Machine-learning estimates, not calculations

1. sapphire (Al2O3), Sc(Al)-Hf(Al) complex: ML-estimated HSE06 pair binding energy (energy released on pairing) for (Hf(Al)–Sc(Al))^{+} formed from Hf(Al)^{+} + Sc(Al)^{0} 0.16 eV
2. alpha-quartz SiO2 [P3221], vacancy of Si next to interstitial Cr: surrogate HSE06 pair binding energy (energy released on pairing) for (V(Si)–Cr(i))^{3-} formed from V(Si)^{3-} + Cr(i)^{0} 4.53 eV
3. hafnon (HfSiO4), Nb(Hf)-C(Hf) complex: ML-estimated HSE06 pair binding energy (energy released on pairing) for neutral defects 0.42 eV
4. zinc-blende ZnSe, Cr(i)-Se(Zn) complex: estimated HSE06 pair binding energy (energy released on pairing) for (Se(Zn)–Cr(i))^{0} formed from Se(Zn)^{0} + Cr(i)^{0} 1.26 eV
5. 4H-SiC [P63mc, #186], Sn(C)-Sc(Si) complex: ML-predicted HSE06 pair binding energy (energy released on pairing) for (Sc(Si)–Sn(C))^{3+} formed from Sc(Si)^{0} + Sn(C)^{2+} + h⁺ 1.53 eV
6. β-Ga2O3 [C2/m], Cl on O's site next to interstitial Fe: estimated HSE06 pair binding energy (energy released on pairing) for (Cl(O)–Fe(i))^{2+} formed from Cl(O)^{+} + Fe(i)^{+} -0.53 eV
7. ordered Hf0.5Zr0.5O2 [Pc, #7], Y(Zr)-Mn(Hf) complex, alloy with ordered site occupancy: surrogate HSE06 pair binding energy (energy released on pairing) for (Mn(Hf)–Y(Zr))^{-} formed from Mn(Hf)^{0} + Y(Zr)^{-} 0.1 eV
8. wurtzite GaN, Y(Ga)-Fe(Ga) complex: surrogate HSE06 pair binding energy (energy released on pairing) for neutral defects 0.07 eV
9. Si-I, vanadium in an interstitial position adjacent to a single vacancy: ML-HSE06 pair binding energy (energy released on pairing) for (V(Si)–vanadium(i))^{-} formed from V(Si)^{-} + vanadium(i)^{0} 3.01 eV
10. alpha-quartz GeO2 [P3121], Be on Ge's site next to a vacancy of O: surrogate HSE06 pair binding energy (energy released on pairing) for (Be(Ge)–V(O))^{-} formed from Be(Ge)^{-} + V(O)^{0} 1.98 eV
11. anatase (TiO2), Ta(Ti)-Mg(Ti) complex: ML-predicted HSE06 pair binding energy (energy released on pairing) for neutral defects 2.49 eV
12. polar orthorhombic HfO2 [Pca21, #29], H(i)-F(i) complex: ML-estimated HSE06 pair binding energy (energy released on pairing) for (F(i)–H(i))^{2-} formed from F(i)^{-} + H(i)^{-} 0.23 eV
13. wurtzite ZnO [P63mc], Li on Zn's site next to interstitial O: surrogate HSE06 pair binding energy (energy released on pairing) for (Li(Zn)–O(i))^{-} formed from Li(Zn)^{-} + O(i)^{0} 0.38 eV
14. cubic GaAs, Fe(i)-Sc(Ga) complex: surrogate HSE06 pair binding energy (energy released on pairing) for E_F at the VBM 0.17 eV
15. monoclinic ZrO2 [P21/c], In on Zr's site next to Li on Zr's site: estimated HSE06 pair binding energy (energy released on pairing) for (In(Zr)–Li(Zr))^{2-} formed from In(Zr)^{-} + Li(Zr)^{-} 0.29 eV
16. Si2N2O [Cmc21, #36], V(O)-As(O) complex: surrogate HSE06 pair binding energy (energy released on pairing) for (As(O)–V(O))^{0} formed from As(O)^{0} + V(O)^{0} 0.63 eV